Estimates for ideal, clean interfaces

crystal, functional, remark, result
hexagonal Nb₂AlC (0001) covered by cubic LaPd₃ (111), ML-estimated r²SCAN+rVV10, -, work per unit area to separate the interface into two free surfaces 3.83 J m⁻²
cubic CoSi (100) covered by pyrochlore Bi₂Ru₂O₇ (100), ML-estimated r²SCAN+rVV10, -, work per unit area to separate the interface into two free surfaces 1.93 J m⁻²
cubic TaC (100) covered by orthorhombic Ag₃Sn (001), ML-estimated r²SCAN+rVV10, -, work per unit area to separate the interface into two free surfaces 1.44 J m⁻²
Fm-3m Cu(100) on F-43m NiMnSb(111), ML-estimated r²SCAN+rVV10, -, work per unit area to separate the interface into two free surfaces 2.83 J m⁻²
P63/mmc Ru(10-10) on I41/amd Sn(100), ML-estimated r²SCAN+rVV10, -, work per unit area to separate the interface into two free surfaces 3.53 J m⁻²
film of CuAu (101) on Sr-terminated SrSnO₃ (010) (orthorhombic perovskite structure), ML-estimated r²SCAN+rVV10, this method failed a lab check: a work of adhesion's change between two substrates, reversible work per unit area to separate the interface into two free surfaces 0.84 J m⁻²
tetragonal AlInAs₂ (001) [zincblende (100)] covered by orthorhombic CuTe (001), ML-estimated r²SCAN+rVV10, this method failed a lab check: work of separation, work per unit area to separate the interface into two free surfaces 0.37 J m⁻²
cubic ZnS (110) covered by face-centered cubic Al (111), ML-estimated r²SCAN+rVV10, this method failed a lab check: work of separation, work per unit area to separate the interface into two free surfaces 0.53 J m⁻²
orthorhombic Ti₃B₄ (001) covered by cubic LaZn (110), ML-estimated r²SCAN+rVV10, -, work per unit area to separate the interface into two free surfaces 2.52 J m⁻²